Values estimated by a neural network for real and hypothetical materials

## non-crystalline zirconium tantalum lanthanum oxide (Zr0.8Ta0.11La0.09O2.01)
ML-r²SCAN results
remark: a learned potential made the glass
DC dielectric constant: 23.9

## non-crystalline ITZO (Sn:Zn:In = 42:40:18)
ML-r²SCAN results
remark: a learned potential made the glass
DC dielectric constant: 14.9